Predictions of a model fitted to DFT.

KNbO<sub>3</sub>/La<sub>x</sub>Y<sub>1−x</sub>ScO<sub>3</sub> (x = 0.5) grown on BaTiO<sub>3</sub>(001) / an ML model of a dielectric-dependent hybrid + spin-orbit coupling (remark: this method failed a lab check) / hole barrier from the first layer into the second 0.12 eV
Na2PbUSe4 in P2/m, (100) surface / ML-r2SCAN+rVV10 / ionization potential 4.25 eV
F8 Ge1 Hf1 in Cccm, fluorine monovacancy (V<sub>F</sub>) / ML-DFT-HSE06 (remark: further charges may be stable) / transition level above valence band (+1/0) 5.98 eV
In<sub>x</sub>Al<sub>1−x</sub>As (x = 0.9375)/CdTe grown on GaSb(001) / ML-HSE06 + spin-orbit coupling (remark: this method failed a lab check) / electron barrier from the first layer into the second 0.97 eV
Ba2 Y1 in P-3m1 / ML-DFT-r2SCAN / formation energy 0.11 eV per atom
Li2 O7 Si2 Th1 in P-1 / ML-DFT-r2SCAN / mean electron effective mass 4.7 electron masses
Zn0.9375Cd0.0625Se0.1875Te0.8125/In0.8125Al0.1875As0.9375P0.0625 on InAs0.25P0.75(001) / ML-HSE06 + spin-orbit coupling (remark: this method failed a lab check) / hole barrier from the first layer into the second 0.02 eV
Tl(10-10)/Bi<sub>2</sub>Te<sub>3</sub> monolayer junction / ML-r2SCAN+rVV10 with HSE06 band edges (remark: this method failed a lab check) / electron barrier -0.81 eV
MgRh2O4 in Fd-3m, O vacancy, in the growth that favours it most / ML-r2SCAN with HSE06 band edges (remark: further charges may be stable) / formation energy with Fermi level in mid gap 2.02 eV
Ru5 Si2 Ta1 Zr2 in P4/mbm / ML-DFT-r2SCAN / plasma frequency 2.58 eV
ZrN(100)/PtS<sub>2</sub> monolayer junction / ML-r2SCAN+rVV10 / unrelaxed work of separation 2.12 J/m²
Hf(0001)/α-In<sub>2</sub>Se<sub>3</sub> monolayer (octahedral In down) junction / ML-r2SCAN+rVV10 / unrelaxed work of separation 6.13 J/m²
Ag1 As1 In2 Te2 in I-4m2, (001)-oriented surface / ML-DFT-r2SCAN / ionization potential 5.20 eV
Al<sub>0.12</sub>Ge<sub>0.06</sub>Te<sub>0.68</sub>Se<sub>0.14</sub> glass / ML-r2SCAN+D3 (remark: a learned potential made the glass) / formation energy -0.09 eV/atom
S3 Si1 Tl2 in P-1, sulfur monovacancy (V<sub>S</sub>) / ML-r2SCAN+rVV10 with HSE06 band edges (remark: further charges may be stable) / transition level above valence band (+1/0) 0.99 eV
MgSO4 in Cmcm, Ir on Mg's site, in the growth that favours it most / ML-r2SCAN with HSE06 band edges (remark: further charges may be stable) / formation energy with Fermi level in mid gap 2.06 eV